Machine-learning estimates, not calculations

Within estimated r2SCAN+rVV10, a hexagonal Hf<sub>5</sub>Si<sub>3</sub>(10-10)/cubic silver(111) junction is found to have a work of separation of 2.92 J/m². a hexagonal titanium monoselenide (10-10)/orthorhombic CaAg(001) junction was studied in estimated r2SCAN+rVV10, where its work of separation equals 1.15 J/m². Within estimated r2SCAN+rVV10, P-4m2 AlInAs2(112) [zincblende (110)] on Pnma Sb2Se3(100) is found to have a work of separation of 0.39 J/m². Pm-3n Nb3Pt(110) on Pm-3m RuAl(110) was studied in estimated r2SCAN+rVV10, where its work of separation equals 4.71 J/m². Within estimated r2SCAN+rVV10, I4/mmm TiAl3(001) on Pmmn Cu3Al(001) is found to have a work of separation of 3.13 J/m². Within estimated r2SCAN+rVV10, a hexagonal tantalum digermanide (0001)/cubic Ti<sub>3</sub>InN(110) junction is found to have a work of separation of 3.85 J/m². Within estimated r2SCAN+rVV10, a cubic LaNi<sub>2</sub>(111)/tetragonal Ca<sub>4</sub>As<sub>2</sub>O(103) junction (remark: this method failed a lab check: work of separation) is found to have a work of separation of 1.62 J/m². Within estimated r2SCAN+rVV10, Fd-3m LaMg2(110) on P63/mmc Ru(10-10) is found to have a work of separation of 3.81 J/m². an orthorhombic strontium pyroniobate (010)/orthorhombic neodymium(III) sulfide (101) junction was studied in estimated r2SCAN+rVV10, where its work of separation equals 0.81 J/m². Within estimated r2SCAN+rVV10, a cubic trivanadium silicide (100)/cubic VIr<sub>3</sub>(111) junction is found to have a work of separation of 5.27 J/m². the iridium(001)/rhodium silicide (001) interface was studied in estimated r2SCAN+rVV10 (remark: this method has passed no lab check, and failed one on pairs that react), where its work of separation equals 4.16 J/m². Within estimated r2SCAN+rVV10, a tetragonal Nb<sub>4</sub>O<sub>5</sub>(100)/monoclinic lanthanum tantalate (100) junction (remark: this method failed a lab check: work of separation) is found to have a work of separation of 1.72 J/m².